Sc₈ZrGa₂ (I-4m2) by ML-r2SCAN -> highest plasma frequency 1.46 eV